# A fitted model's guesses (not first-principles results)

## CoAl(110) on a rutile-type SnO$_2$(101) substrate
ML-r²SCAN+rVV10 with HSE06 band edges results
Schottky barrier Φ$_n$: -0.23 eV

## body-centered cubic Nb, isolated Se impurity
ML-r2SCAN results
solution energy E$_{sol}$ (elemental solute reference): -0.81 eV

## C$_{11}$H$_{15}$N$_3$O$_3$ [P2$_1$]
ML-HSEsol results
enthalpy of formation: -0.24 eV/atom

## Ba2Sc4Cr2Ga21Ru [P-4m2]
ML-r2SCAN results
enthalpy of formation: -0.42 eV/atom

## Sr$_3$Pd$_2$Ga$_9$ intermetallic [Immm], (103) facet
ML-r²SCAN+rVV10 results
vacuum work function: 3.49 eV

## In0.1875Al0.125Ga0.6875As/Al0.6875Ga0.3125As on GaAs(001)
ML-HSE06 + spin-orbit coupling results
remark: this method failed a lab check
conduction-band offset (second layer minus the first layer): 0.33 eV

## K2HfF6 [P-1], F vacancy
ML-DD-RSH-CAM results
remark: further charges may be stable
acceptor ionization energy (0/-): 9.34 eV

## (010)-oriented C$_{20}$H$_{24}$N$_2$O$_{14}$Cs$_2$ surface [P$\bar{1}$], from the bulk band edges
ML-HSE06 results
ionisation energy: 6.45 eV